A fitted model's guesses for possibly hypothetical materials (not simulated directly):

When the (10-17) surface of CaSnTe2 [R-3m] (from the bulk band edges) is calculated with ML-hybrid DFT (HSE06), the ionization potential is 4.25 eV.
When the (102) surface of RbGaBr3 [P21/c] (from the bulk band edges) is calculated with ML-r2SCAN+rVV10, the ionization potential is 6.26 eV.
When the (10-1) surface of Sn2Ge2O7 [C2] (from the bulk band edges) is calculated with ML-hybrid DFT (HSE06), the ionization potential is 6.83 eV.
When the (100) surface of Sr2UP3 [C2/m] (from the bulk band edges) is calculated with ML-DFT (r2SCAN), the ionization potential is 3.88 eV.
We ran ML-hybrid DFT (HSE06) on the (011) surface of Sb2S3 [P21/m] (from the bulk band edges) and found that its ionization potential is 5.39 eV.
When the (10-14) surface of FeSn(YO3)2 [R-3] (from the bulk band edges) is calculated with ML-hybrid DFT (HSE06), the ionization potential is 5.21 eV.
We ran ML-r2SCAN+U on the (100) surface of NiSc2O4 [Pnma] (from the bulk band edges) and found that its ionization potential is 5.52 eV.
We ran ML-hybrid DFT (HSE06) on the (011) surface of SrAu2GeS4 [C2221] (from the bulk band edges) and found that its ionization potential is 5.81 eV.
We ran ML-hybrid DFT (HSE06) on the (101) surface of SrTi(PO4)2 [C2/m] (from the bulk band edges) and found that its ionization potential is 8.76 eV.
When the (10-3) surface of C18H15N3O [P21] (from the bulk band edges) is calculated with ML-hybrid DFT (HSE06), the ionization potential is 5.82 eV.
When the (100) surface of NH4K5Mg4Ge5S17 [I-4m2] (from the bulk band edges) is calculated with ML-hybrid DFT (HSE06), the ionization potential is 6.04 eV.
We ran ML-DFT (r2SCAN) on the (211) surface of BaPd2O2 [I41/amd] (from the bulk band edges) and found that its ionization potential is 4.01 eV.